Estimates from a network trained on simulations

Within ML-r2SCAN+rVV10, monoclinic P$_{17}$H$_{18}$N$_{2}$OS (space group P2$_{1}$/c, #14) is found to have a mean electron effective mass of 4.4 electron masses.
Ra2MgWO6 (space group P21/c) was studied in ML-r2SCAN, where its mean electron effective mass equals 1.32 electron masses.
trigonal PtSb$_{2}$O$_{6}$F$_{2}$ (space group P$\bar{3}$, #147) was studied in ML-r2SCAN+rVV10, where its mean electron effective mass equals 0.92 electron masses.
Al3Ga2RhSe9 (space group P-1) was studied in ML-r2SCAN, where its mean electron effective mass equals 1.15 electron masses.
Within ML-r2SCAN, trigonal KGaSi$_{2}$Au$_{2}$F$_{12}$ (space group P$\bar{3}$m1, #164) is found to have a mean electron effective mass of 0.75 electron masses.
Within ML-r2SCAN, ZnMgTeH6 (space group P-43m) is found to have a mean electron effective mass of 0.47 electron masses.
Li3NbO4 (space group P4122) was studied in ML-r2SCAN, where its mean electron effective mass equals 2.51 electron masses.
monoclinic Tl$_{3}$Sb$_{4}$I$_{3}$Br$_{14}$Cl$_{6}$ (space group P2, #3) was studied in ML-r2SCAN+rVV10, where its mean electron effective mass equals 1.03 electron masses.